Task: estimate the ML-r2SCAN+rVV10 with HSE06 band edges result for the CuPd (110)/AlN (11−20) (wurtzite type) interface.
Answer: electron Schottky barrier 3.30 eV

Task: estimate the ML-r2SCAN+rVV10 with HSE06 band edges result for the Bi (0001)/NaF (001) (rock salt type) interface.
Answer: electron Schottky barrier 4.43 eV

Task: estimate the ML-r2SCAN+rVV10 with HSE06 band edges result for the Os (0001)/Ta2O5 (111) (B-type pentoxide type) interface.
Answer: electron Schottky barrier 1.37 eV

Task: estimate the ML-r2SCAN+rVV10 with HSE06 band edges result for the Au (001)/Y2O3 (110) (bixbyite type) interface.
Answer: electron Schottky barrier 3.16 eV

Task: estimate the ML-r2SCAN+rVV10 with HSE06 band edges result for the Ta (110)/Li3PO4 (110) (lithiophosphate type) interface.
Answer: electron Schottky barrier 3.61 eV

Q: What does ML-r2SCAN+rVV10 with HSE06 band edges give for AgMg(110) on MgSiN2(100) (β-NaFeO2 structure)?
A: The electron Schottky barrier is 3.09 eV.

Task: estimate the ML-r2SCAN+rVV10 with HSE06 band edges result for the Al (001)/KTaO3 (110) (cubic perovskite type) interface.
Answer: electron Schottky barrier -0.55 eV

Q: What does ML-r2SCAN+rVV10 with HSE06 band edges give for the Os (0001)/MgTiO3 (10−14) (ilmenite type) interface?
A: The electron Schottky barrier is 1.38 eV.

Task: estimate the ML-r2SCAN+rVV10 with HSE06 band edges result for the Ti (0001)/WO3 (001) (monoclinic tungsten trioxide type) interface.
Answer: electron Schottky barrier 0.05 eV

Q: What does ML-r2SCAN+rVV10 with HSE06 band edges give for the Ni (001)/PbF2 (111) (fluorite type) interface?
A: The electron Schottky barrier is 2.37 eV.

Q: What does ML-r2SCAN+rVV10 with HSE06 band edges give for the Sn (100)/GeO2 (0001) (quartz structure) interface?
A: The electron Schottky barrier is 0.28 eV.

Q: What does ML-r2SCAN+rVV10 with HSE06 band edges give for Cu3Au(111) on MgO(001) (rock salt structure)?
A: The electron Schottky barrier is 3.89 eV.

Task: estimate the ML-r2SCAN+rVV10 with HSE06 band edges result for the Cu (001)/Na2O (110) (antifluorite type) interface.
Answer: electron Schottky barrier 0.82 eV

Task: estimate the ML-r2SCAN+rVV10 with HSE06 band edges result for the Ni (001)/KMgF3 (110) (cubic perovskite type) interface.
Answer: electron Schottky barrier 3.38 eV

Q: What does ML-r2SCAN+rVV10 with HSE06 band edges give for the Au (001)/CaMoO4 (112) (scheelite type) interface?
A: The electron Schottky barrier is 1.25 eV.

Q: What does ML-r2SCAN+rVV10 with HSE06 band edges give for the Hf (0001)/LaPO4 (010) (monazite type) interface?
A: The electron Schottky barrier is 2.64 eV.

Task: estimate the ML-r2SCAN+rVV10 with HSE06 band edges result for the Rh (001)/LaScO3 (001) (orthorhombic perovskite type) interface.
Answer: electron Schottky barrier 2.72 eV

Task: estimate the ML-r2SCAN+rVV10 with HSE06 band edges result for the Nb (110)/BeO (11−20) (wurtzite type) interface.
Answer: electron Schottky barrier 4.72 eV

Q: What does ML-r2SCAN+rVV10 with HSE06 band edges give for the Sb (0001)/YF3 (010) (β-YF3 type) interface?
A: The electron Schottky barrier is 3.97 eV.

Task: estimate the ML-r2SCAN+rVV10 with HSE06 band edges result for the Sn (100)/MgCO3 (10−14) (calcite type) interface.
Answer: electron Schottky barrier 2.70 eV

Task: estimate the ML-r2SCAN+rVV10 with HSE06 band edges result for the Ca (111)/Sn-terminated CaSnO3 (010) (orthorhombic perovskite type) interface.
Answer: electron Schottky barrier 0.27 eV

Task: estimate the ML-r2SCAN+rVV10 with HSE06 band edges result for Ir(001) on YTaO4(−111) (M′-fergusonite structure).
Answer: electron Schottky barrier 2.42 eV

Task: estimate the ML-r2SCAN+rVV10 with HSE06 band edges result for the Ni (111)/InTaO4 (−111) (wolframite type) interface.
Answer: electron Schottky barrier 2.11 eV

Task: estimate the ML-r2SCAN+rVV10 with HSE06 band edges result for the W (110)/Zr-terminated CaZrO3 (010) (orthorhombic perovskite type) interface.
Answer: electron Schottky barrier 1.89 eV

Q: What does ML-r2SCAN+rVV10 with HSE06 band edges give for the Ru (0001)/GaN (10−10) (wurtzite type) interface?
A: The electron Schottky barrier is 1.47 eV.

Task: estimate the ML-r2SCAN+rVV10 with HSE06 band edges result for the Rh (001)/AlN (11−20) (wurtzite type) interface.
Answer: electron Schottky barrier 3.32 eV

Q: What does ML-r2SCAN+rVV10 with HSE06 band edges give for the CuZn (110)/Si2N2O (110) (sinoite type) interface?
A: The electron Schottky barrier is 4.17 eV.

Task: estimate the ML-r2SCAN+rVV10 with HSE06 band edges result for the Fe (110)/KMgF3 (110) (cubic perovskite type) interface.
Answer: electron Schottky barrier 3.24 eV

Q: What does ML-r2SCAN+rVV10 with HSE06 band edges give for the Ta (110)/InTaO4 (−111) (wolframite type) interface?
A: The electron Schottky barrier is 1.42 eV.

Task: estimate the ML-r2SCAN+rVV10 with HSE06 band edges result for the CoAl (110)/PbF2 (111) (fluorite type) interface.
Answer: electron Schottky barrier 2.24 eV

Task: estimate the ML-r2SCAN+rVV10 with HSE06 band edges result for the Rh (001)/LaInO3 (100) (orthorhombic perovskite type) interface.
Answer: electron Schottky barrier 1.72 eV

Task: estimate the ML-r2SCAN+rVV10 with HSE06 band edges result for the TiN (001)/SrMoO4 (112) (scheelite type) interface.
Answer: electron Schottky barrier 0.49 eV